Estimates for ideal, clean interfaces

compound & theory & remark & result \\
\hline
MgB$_7$(011) (Imma) deposited on PbSe(110) (Fm-3m) & surrogate r²SCAN+rVV10 & - & work of separation per unit area 1.4 J m-2 \\
NbGa$_3$(001) (I4/mmm) deposited on LiRhO$_2$(10-14) (R-3m) & surrogate r²SCAN+rVV10 & this method failed a lab check: work of separation & work of separation per unit area 2.2 J m-2 \\
Li(110) (Im-3m) deposited on MgTa$_2$O$_6$(101) (P4$_2$/mnm) & surrogate r²SCAN+rVV10 & this method failed a lab check: work of separation & work of separation per unit area 1.7 J m-2 \\
Ca$_3$WO$_6$(010) (P2$_1$/c) deposited on CaSnO$_3$(001) (Pnma) & surrogate r²SCAN+rVV10 & - & work of separation per unit area 2.7 J m-2 \\
LaCuO$_3$(10-14) (R-3c) deposited on Co$_2$MnGe(110) (Fm-3m) & surrogate r²SCAN+rVV10 & - & work of separation per unit area 3.2 J m-2 \\
Tm(10-10) (P6$_3$/mmc) deposited on GdTaO$_4$(001) (P2/c) & surrogate r²SCAN+rVV10 & this method failed a lab check: work of separation & work of separation per unit area 2.2 J m-2 \\
I4/mcm Ta5Si3(110) on P-1 HfZrO4(101) [baddeleyite (-101)] & surrogate r²SCAN+rVV10 & this method failed a lab check: work of separation & work of separation per unit area 2.3 J m-2 \\
I4/mmm Mn2Au(110) on Pm-3m FeNi3(100) & surrogate r²SCAN+rVV10 & - & work of separation per unit area 3.9 J m-2 \\
FeRh(110) (Pm-3m) deposited on Pt$_5$Se$_4$(001) (P2$_1$/c) & surrogate r²SCAN+rVV10 & - & work of separation per unit area 2.2 J m-2 \\
6H SiC(0001)B deposited on InS(101) (Pnnm) & surrogate r²SCAN+rVV10 & - & work of separation per unit area 1.8 J m-2 \\
Bi(0001) bonded to TaB(111) & surrogate r²SCAN+rVV10 & this method has passed no lab check, and failed one on pairs that react & interface separation energy 1.2 J m-2 \\
WN(10-12) (P-6m2) deposited on Sr$_2$Ru$_3$O$_{10}$(10-1) (C2/m) & surrogate r²SCAN+rVV10 & - & work of separation per unit area 4.8 J m-2 \\
CaAg(111) (Cmcm) deposited on WC(10-10) (P-6m2) & surrogate r²SCAN+rVV10 & - & work of separation per unit area 2.4 J m-2 \\
Rh(001) bonded to Nb$_2$C(01−12) & surrogate r²SCAN+rVV10 & this method has passed no lab check, and failed one on pairs that react & interface separation energy 4.7 J m-2 \\
Cs(100) (Im-3m) deposited on AlInAs$_2$(112) (P-4m2) [zincblende (110)] & surrogate r²SCAN+rVV10 & this method failed a lab check: work of separation & work of separation per unit area 0.9 J m-2 \\
I41/amd Mo2N(001) on Fd-3m YNi2(111) & surrogate r²SCAN+rVV10 & - & work of separation per unit area 3 J m-2 \\